formula & functional & result \\
\hline
InAs0.5625P0.4375/In0.625Ga0.375As0.8125P0.1875 on InP(001) & ML-HSE06 + SOC & predicted band gap E$_g$ of InAs$_{0.5625}$P$_{0.4375}$ 0.77 eV \\
InAs$_{0.0625}$P$_{0.9375}$/In$_{0.75}$Al$_{0.25}$As$_{0.6875}$P$_{0.3125}$, pseudomorphic on InAs$_{0.4375}$P$_{0.5625}$(110) & ML-HSE06 + SOC & predicted band gap E$_g$ of InAs$_{0.0625}$P$_{0.9375}$ 1.13 eV \\
In$_{0.125}$Al$_{0.5}$Ga$_{0.375}$As/Zn$_{0.875}$Mg$_{0.125}$Se, pseudomorphic on GaAs(001) & ML-HSE06 + SOC & predicted band gap E$_g$ of In$_{0.125}$Al$_{0.5}$Ga$_{0.375}$As 1.86 eV \\
Al$_{0.5}$Ga$_{0.5}$As/GaAs$_{0.625}$P$_{0.375}$, pseudomorphic on In$_{0.125}$Ga$_{0.875}$P(110) & ML-HSE06 + SOC & predicted band gap E$_g$ of Al$_{0.5}$Ga$_{0.5}$As 1.39 eV \\
GaAs$_{0.125}$Sb$_{0.875}$/In$_{0.375}$Al$_{0.625}$As$_{0.8125}$Sb$_{0.1875}$, pseudomorphic on GaSb(001) & ML-HSE06 + SOC & predicted band gap E$_g$ of GaAs$_{0.125}$Sb$_{0.875}$ 0.441 eV \\
AlAs$_{0.4375}$Sb$_{0.5625}$/In$_{0.5625}$Ga$_{0.4375}$As, pseudomorphic on In$_{0.1875}$Ga$_{0.8125}$P(001) & ML-HSE06 + SOC & predicted band gap E$_g$ of AlAs$_{0.4375}$Sb$_{0.5625}$ 0.83 eV \\
Zn$_{0.1875}$Cd$_{0.8125}$Se/Zn$_{0.8125}$Cd$_{0.1875}$S$_{0.0625}$Se$_{0.9375}$, pseudomorphic on Zn$_{0.125}$Cd$_{0.875}$Se(001) & ML-HSE06 + SOC & predicted band gap E$_g$ of Zn$_{0.1875}$Cd$_{0.8125}$Se 1.48 eV \\
GaAs0.375Sb0.625/In0.8125Al0.1875As0.75P0.25 on GaSb(001) & ML-HSE06 + SOC & predicted band gap E$_g$ of GaAs$_{0.375}$Sb$_{0.625}$ 0.313 eV \\
GaSb/In$_{0.625}$Al$_{0.3125}$Ga$_{0.0625}$As$_{0.8125}$Sb$_{0.1875}$, pseudomorphic on InAs(001) & ML-HSE06 + SOC & predicted band gap E$_g$ of GaSb 0.61 eV \\
Cd$_{0.0625}$Mg$_{0.9375}$Se/In$_{0.6875}$Ga$_{0.3125}$P, pseudomorphic on InP(001) & ML-HSE06 + SOC & predicted band gap E$_g$ of Cd$_{0.0625}$Mg$_{0.9375}$Se 3.31 eV \\
InAs0.0625P0.9375/In0.625Ga0.375As on InP(001) & ML-HSE06 + SOC & predicted band gap E$_g$ of InAs$_{0.0625}$P$_{0.9375}$ 1.31 eV \\
InP$_{0.9375}$Sb$_{0.0625}$/AlP$_{0.3125}$Sb$_{0.6875}$, pseudomorphic on GaSb(001) & ML-HSE06 + SOC & predicted band gap E$_g$ of InP$_{0.9375}$Sb$_{0.0625}$ 0.74 eV \\
In$_{0.125}$Al$_{0.1875}$Ga$_{0.6875}$N/Al$_{0.375}$Ga$_{0.625}$N, pseudomorphic on GaN(10$\bar{1}$0) & ML-HSE06 + SOC & predicted band gap E$_g$ of In$_{0.125}$Al$_{0.1875}$Ga$_{0.6875}$N 3.11 eV \\
Al$_{0.875}$Ga$_{0.125}$P$_{0.75}$Sb$_{0.25}$/In$_{0.5625}$Al$_{0.4375}$As, pseudomorphic on GaAs(110) & ML-HSE06 + SOC & predicted band gap E$_g$ of Al$_{0.875}$Ga$_{0.125}$P$_{0.75}$Sb$_{0.25}$ 1.57 eV \\
Al$_{0.25}$Ga$_{0.75}$As$_{0.0625}$Sb$_{0.9375}$/In$_{0.125}$Al$_{0.875}$As$_{0.625}$Sb$_{0.375}$, pseudomorphic on GaSb(001) & ML-HSE06 + SOC & predicted band gap E$_g$ of Al$_{0.25}$Ga$_{0.75}$As$_{0.0625}$Sb$_{0.9375}$ 0.84 eV \\
Si0.03125Ge0.96875/In0.375Al0.625P on Ge(001) & ML-HSE06 + SOC & predicted band gap E$_g$ of Si$_{0.03125}$Ge$_{0.96875}$ 0.74 eV \\